Estimated by a model fitted to DFT

film of BP(111)B on ZnO(0001)B; ML-r2SCAN+rVV10; work of separation (WoS) 2.35 J/m2
film of Pt2Ge(10-10) on ScAlCO(01-12); ML-r2SCAN+rVV10 (remark: this method failed a lab check: work of separation); work of separation (WoS) 2.21 J/m2
I-42d ZnGeP2(110) on R-3c Ga2O3(01-12); ML-r2SCAN+rVV10; work of separation (WoS) 0.94 J/m2
film of ZrTe3(001) on Ag(110); ML-r2SCAN+rVV10; work of separation (WoS) 1.04 J/m2